Within ML-r2SCAN+rVV10, non-crystalline ZnZrOx (Zn:Zr = 76:24) (remark: a learned potential made the glass) is found to have a density of 5.5 g/cc. Within ML-r2SCAN+rVV10, non-crystalline Ge0.35Al0.32Zr0.24Si0.09Ox (remark: a learned potential made the glass) is found to have a density of 4.1 g/cc. amorphous Sn54Ga24Pb12In10 oxide was studied in ML-r2SCAN+rVV10 (remark: a learned potential made the glass), where its density equals 6.6 g/cc. Within ML-r2SCAN+rVV10, non-crystalline Hf0.66Si0.28Sr0.06Ox (remark: a learned potential made the glass) is found to have a density of 7.1 g/cc. amorphous Zn12Ge6Te67Se15 was studied in ML-r2SCAN+rVV10 (remark: a learned potential made the glass), where its density equals 5.4 g/cc. non-crystalline Al0.34La0.33Hf0.33Ox was studied in ML-r2SCAN+rVV10 (remark: a learned potential made the glass), where its density equals 6.5 g/cc. non-crystalline La0.68Al0.21Hf0.11Ox was studied in ML-r2SCAN+rVV10 (remark: a learned potential made the glass), where its density equals 6.1 g/cc. amorphous Ni41Bi32Al14Ge13 oxide was studied in ML-r2SCAN+rVV10 (remark: a learned potential made the glass), where its density equals 6.6 g/cc. non-crystalline Ge–Sb–Te–Se (52 at.% Ge, 11 at.% Sb, 11 at.% Te and 26 at.% Se) was studied in ML-r2SCAN+rVV10 (remark: a learned potential made the glass), where its density equals 5.2 g/cc. non-crystalline Si–As–Te–Se (6 at.% Si, 28 at.% As, 48 at.% Te and 18 at.% Se) was studied in ML-r2SCAN+rVV10 (remark: a learned potential made the glass), where its density equals 5.0 g/cc. Within ML-r2SCAN, non-crystalline Al–Ge (39 at.% Al and 61 at.% Ge) (remark: a learned potential made the glass) is found to have a density of 4.6 g/cc. Within ML-r2SCAN+rVV10, amorphous Si25Se39Te36 (remark: a learned potential made the glass) is found to have a density of 4.1 g/cc. amorphous Bi38Ti35Ni16La11 oxide was studied in ML-r2SCAN+rVV10 (remark: a learned potential made the glass), where its density equals 6.7 g/cc. Within ML-r2SCAN, a-Fe–Ni–B–C (71 at.% Fe, 14 at.% Ni, 8 at.% B and 7 at.% C) (remark: a learned potential made the glass) is found to have a density of 7.6 g/cc. Within ML-r2SCAN+rVV10, non-crystalline As–Te–S (6 at.% As, 88 at.% Te and 6 at.% S) (remark: a learned potential made the glass) is found to have a density of 5.6 g/cc. non-crystalline Si–P–Te–S (62 at.% Si, 7 at.% P, 9 at.% Te and 22 at.% S) was studied in ML-r2SCAN+rVV10 (remark: a learned potential made the glass), where its density equals 2.9 g/cc. Within ML-r2SCAN+rVV10, non-crystalline Sn–Si–S (26 at.% Sn, 49 at.% Si and 25 at.% S) (remark: a learned potential made the glass) is found to have a density of 3.7 g/cc. Within ML-r2SCAN+rVV10, amorphous Si23Sn14Te25Se38 (remark: a learned potential made the glass) is found to have a density of 4.4 g/cc. Within ML-r2SCAN+rVV10, non-crystalline Al-Bi-O-N (cation ratio Al:Bi = 53:47, N/(N+O) = 0.5) (remark: a learned potential made the glass) is found to have a density of 6.1 g/cc. non-crystalline Zn0.43Ga0.33Sn0.24Ox was studied in ML-r2SCAN+rVV10 (remark: a learned potential made the glass), where its density equals 5.8 g/cc. non-crystalline Si0.47Ba0.47Zr0.06Ox was studied in ML-r2SCAN+rVV10 (remark: a learned potential made the glass), where its density equals 4.3 g/cc. Within ML-r2SCAN, non-crystalline Ta–Si–N (8 at.% Ta, 12 at.% Si and 80 at.% N) (remark: a learned potential made the glass) is found to have a density of 4.4 g/cc. Within ML-r2SCAN+rVV10, non-crystalline Y0.58Ba0.31Nb0.11Ox (remark: a learned potential made the glass) is found to have a density of 5.1 g/cc. Within ML-r2SCAN+rVV10, non-crystalline Ag–S (38 at.% Ag and 62 at.% S) (remark: a learned potential made the glass) is found to have a density of 5.0 g/cc. non-crystalline Hf-Al-O-N (cation ratio Hf:Al = 66:34, N/(N+O) = 0.08) was studied in ML-r2SCAN+rVV10 (remark: a learned potential made the glass), where its density equals 7.9 g/cc. Within ML-r2SCAN+rVV10, non-crystalline AlZrTiOx (Al:Zr:Ti = 78:16:6) (remark: a learned potential made the glass) is found to have a density of 3.7 g/cc. Within ML-r2SCAN+rVV10, non-crystalline germanium titanium oxide (Ti/(Ge+Ti) = 0.2) (remark: a learned potential made the glass) is found to have a density of 3.6 g/cc. Within ML-r2SCAN+rVV10, amorphous Mo67Zr19Al7Si7 oxide (remark: a learned potential made the glass) is found to have a density of 4.5 g/cc. Within ML-r2SCAN+rVV10, non-crystalline Si-Al-Sr-O-N (cation ratio Si:Al:Sr = 48:37:15, N/(N+O) = 0.27) (remark: a learned potential made the glass) is found to have a density of 3.1 g/cc. amorphous Co71Al29 oxide was studied in ML-r2SCAN+rVV10 (remark: a learned potential made the glass), where its density equals 4.8 g/cc. non-crystalline Al-Si-O-N (cation ratio Al:Si = 59:41, N/(N+O) = 0.15) was studied in ML-r2SCAN+rVV10 (remark: a learned potential made the glass), where its density equals 2.9 g/cc. non-crystalline BSrBaOx (B:Sr:Ba = 81:12:7) was studied in ML-r2SCAN+rVV10 (remark: a learned potential made the glass), where its density equals 2.9 g/cc.